Estimated by a model fitted to DFT

Formula & Theory & Remark & Result \\
\hline
Pnma Cr3C2(001)/Pnma PdSi(011) interface & surrogate r²SCAN+rVV10 & - & work per unit area to separate the interface into two free surfaces 3.4 J/m² \\
R-3m Bi4Se3(0001) on P63/mmc Ti3Al(0001) & surrogate r²SCAN+rVV10 & - & work per unit area to separate the interface into two free surfaces 2.7 J/m² \\
P4/mmm PdHg(110)/Fd-3m YNi2(111) interface & surrogate r²SCAN+rVV10 & - & work per unit area to separate the interface into two free surfaces 2.8 J/m² \\
I4/m Nb5Te4(100)/P6_3mc MoN(11-20) interface & surrogate r²SCAN+rVV10 & - & work per unit area to separate the interface into two free surfaces 1.7 J/m² \\
Y(0001)/HfSi(111) interface & surrogate r²SCAN+rVV10 & this method has passed no lab check, and failed one on pairs that react & reversible work per unit area to separate the interface into two free surfaces 2.7 J/m² \\
Ce(001)/V-terminated V2AlC(0001) interface & surrogate r²SCAN+rVV10 & this method has passed no lab check, and failed one on pairs that react & reversible work per unit area to separate the interface into two free surfaces 3.3 J/m² \\
P21/m Ta2Se3(10-1) on Fd-3m ZnAl2S4(110) & surrogate r²SCAN+rVV10 & this method failed a lab check: work of separation & work per unit area to separate the interface into two free surfaces 0.5 J/m² \\
Fm-3m TiN(100)/Fm-3m K2O(111) interface & surrogate r²SCAN+rVV10 & this method failed a lab check: work of separation & work per unit area to separate the interface into two free surfaces 0.3 J/m² \\
P-3m1 La2O3(0001)/Fddd Ag2SeO4(001) interface & surrogate r²SCAN+rVV10 & - & work per unit area to separate the interface into two free surfaces 0.9 J/m² \\
Fd-3m ScNi2(100)/Fm-3m Cu(111) interface & surrogate r²SCAN+rVV10 & - & work per unit area to separate the interface into two free surfaces 3.5 J/m² \\
Fm-3m PrH2(110) on P63/mmc Mg(0001) & surrogate r²SCAN+rVV10 & - & work per unit area to separate the interface into two free surfaces 1.1 J/m² \\
Fm-3m Pb(111)/P6/mmm LaCu2(0001) interface & surrogate r²SCAN+rVV10 & - & work per unit area to separate the interface into two free surfaces 1.7 J/m² \\
Pm-3m YbHg(100) on P63/mmc Ti2GaC(0001) & surrogate r²SCAN+rVV10 & - & work per unit area to separate the interface into two free surfaces 3.1 J/m² \\
Pnma PbCl2(100) on R-3m SrNiF6(11-20) & surrogate r²SCAN+rVV10 & - & work per unit area to separate the interface into two free surfaces 0.4 J/m² \\
P4/nmm ZrSiS(001) on Fm-3m Pb(111) & surrogate r²SCAN+rVV10 & - & work per unit area to separate the interface into two free surfaces 0.6 J/m² \\
P6/mmm TiB2(10-12)/F-43m ScPtSb(100) interface & surrogate r²SCAN+rVV10 & this method failed a lab check: work of separation & work per unit area to separate the interface into two free surfaces 3 J/m² \\
I4_1/amd Sn(110)/I-42d CuGaSe2(101) interface & surrogate r²SCAN+rVV10 & this method failed a lab check: work of separation & work per unit area to separate the interface into two free surfaces 0.7 J/m² \\
Pnma ThSe2(101)/P2_1/c As2S3(010) interface & surrogate r²SCAN+rVV10 & - & work per unit area to separate the interface into two free surfaces 0.3 J/m² \\
Im-3m Li(110)/P2_13 FeSi(110) interface & surrogate r²SCAN+rVV10 & this method failed a lab check: work of separation & work per unit area to separate the interface into two free surfaces 2.4 J/m² \\
Fd-3m La2Zr2O7(110)/R-3m RbSmO2(10-14) interface & surrogate r²SCAN+rVV10 & - & work per unit area to separate the interface into two free surfaces 0.8 J/m² \\
Ccce AuSn4(110)/P6_3/mmc La(0001) interface & surrogate r²SCAN+rVV10 & - & work per unit area to separate the interface into two free surfaces 2.7 J/m² \\
Pm-3m TiIr3(100) on P-421c Pd4Se(110) & surrogate r²SCAN+rVV10 & - & work per unit area to separate the interface into two free surfaces 4.6 J/m² \\
R-3c Cr2O3(0001)/P4_2/nmc HfO2(001) interface & surrogate r²SCAN+rVV10 & - & work per unit area to separate the interface into two free surfaces 1.2 J/m² \\
NiAl(110)/ZnF2(100) interface & surrogate r²SCAN+rVV10 & this method has passed no lab check, and failed one on pairs that react & reversible work per unit area to separate the interface into two free surfaces 0.8 J/m² \\